Na3NpPu2Se6 in C2/m
functional: ML-r²SCAN+rVV10
estimated electronic band gap: 0.52 eV